{"formula": "InSiTe3 (0001) (P-31m)/CdS (11-20) (P63mc) interface", "xc": "ML-r²SCAN+rVV10", "remark": "this method failed a lab check", "work of separation per unit area [J m-2]": 0.27}
{"formula": "Ba2Rh2Si", "sg": "C2/c", "xc": "ML-r2SCAN", "plasma frequency [eV]": 2.46}
{"formula": "Hf3Zn3N2", "sg": "P1", "xc": "ML-r2SCAN", "plasma frequency [eV]": 3.33}
{"formula": "YFe3C", "sg": "#221", "xc": "ML-r2SCAN", "intrinsic resistivity at 300 K [μΩ-cm]": 37.0}
{"formula": "amorphous Ta33Y30Al24Si13 oxide", "xc": "an ML model of a learned potential", "density (d) [g/cc]": 5.41}
{"formula": "In0.1875Al0.125Ga0.6875As0.6875P0.3125/In0.625Al0.25Ga0.125As0.3125P0.6875 heterojunction on GaAs(001)", "xc": "ML-HSE06 with spin–orbit coupling", "remark": "this method failed a lab check", "valence band step from In0.625Al0.25Ga0.125As0.3125P0.6875 to In0.1875Al0.125Ga0.6875As0.6875P0.3125 [eV]": 0.16}
{"formula": "Cu15Si4 (100) (I-43d) on top of SiC (100) (F-43m)", "xc": "ML-r²SCAN+rVV10 with HSE06 band edges", "remark": "this method failed a lab check", "Schottky barrier Φn [eV]": 0.54}
{"formula": "SrAgSeF", "sg": "P4/nmm", "case": "(102) surface, from the bulk band edges", "xc": "ML-r2SCAN", "E_vac − E_VBM [eV]": 4.52}
{"formula": "(C8H6O4)(C4H4Sb2)", "sg": "P-1", "xc": "ML-r²SCAN+rVV10", "ΔEf [eV per atom]": -0.25}
{"formula": "P2TeS2", "sg": "#12", "xc": "ML-r²SCAN+rVV10", "predicted electronic band gap [eV]": 0.71}
{"formula": "bilayer AuAgCl4", "xc": "ML-r²SCAN+rVV10", "remark": "this method failed a lab check", "separation energy per unit area [J m-2]": 0.233}
{"formula": "Fr3(HSeO4)(SeO4)", "sg": "#11", "case": "(001) surface, from the bulk band edges", "xc": "ML-r2SCAN", "E_vac − E_VBM [eV]": 6.11}
{"formula": "Mo5Si3 (110) (I4/mcm) on top of GaP (111)B (F-43m)", "xc": "ML-r²SCAN+rVV10 with HSE06 band edges", "remark": "this method failed a lab check", "Schottky barrier Φn [eV]": 1.38}
{"formula": "YH2 on H-terminated diamond(001)", "xc": "ML-r²SCAN with HSE06 band edges", "remark": "this method failed a lab check", "Schottky barrier Φn [eV]": 4.07}
{"formula": "IrRu2Ga4(010) surface", "sg": "#69", "xc": "ML-r2SCAN", "WF [eV]": 4.65}
{"formula": "fcc Sn", "case": "isolated Cu solute atom", "xc": "ML-r2SCAN", "solution enthalpy referenced to the pure solute element [eV]": 0.79}